amorphous Si68La17B12Zr3 oxide by ML-r2SCAN+rVV10 (remark: a learned potential made the glass) → density (d) 3.11 g/cc
NaCd2Bi2 [P4/nmm], (001) surface by ML-RPBE → ΔE_H (RPBE) 0.57 eV
hexagonal MnN6Si2 [P-62m], (11-21) surface by ML-r²SCAN → surface energy 0.93 J m⁻²
orthorhombic CrF8Na2Tl [Cmmm] by ML-r2SCAN+U → effective hole mass 24.3 m_e
Ba3O2(O2) [I4/mmm] by ML-r²SCAN → rigidity modulus 34.6 GPa
tetragonal BaGdSn [I4/mmm] by ML-r²SCAN → bulk modulus B_0 32.9 GPa
LaScO3/La0.5Bi0.5ScO3 grown on PbSnO3(001) by an ML model of a dielectric-dependent hybrid+SOC (remark: this method failed a lab check) → conduction band offset of the second layer with respect to the first layer -1.58 eV
hexagonal C8Sc [P6/mmm], (20-21) surface by an ML model of the study of adsorption in HSE06+D4 (starting from r2SCAN's structures) → energy of adsorption of chlorine from D4-corrected HSE06 -2.27 eV
orthorhombic Cu3GaY2 [Fmmm] by ML-r²SCAN → bulk modulus B_0 85 GPa
Sr2HfSiO6 [Fm-3m], interstitial Pt by an ML model of the study of a defect (r2SCAN, against HSE06's band edges) (remark: further charges may be stable) → energy of formation of the defect with the Fermi energy at the gap centre, in the growth limit that favours it 7.64 eV
monoclinic CaAl2Ge3O10·3H2O [Cc] by ML-HSE06 → predicted band gap 5.81 eV
Ti2Ga/Si(110) contact, with S segregation by ML-r2SCAN with HSE06 band edges (remark: this method failed a lab check) → Φ_Bn 0.30 eV
Ge3Se4 [R-3m], (0001) surface by ML-RPBE → ΔE_H (RPBE) 0.55 eV
triclinic BLa3O3S3 [P-1], (010) surface, from the bulk band edges by ML-r²SCAN → ionization potential (IP) 5.63 eV
Li2O(111) contacted by Ag(111) by ML-r2SCAN+rVV10 with HSE06 band edges (remark: this method failed a lab check) → Φ_Bn 4.83 eV
monoclinic H8O6Si6 [P21] by ML-r2SCAN+rVV10 → E_form -1.26 eV atom⁻¹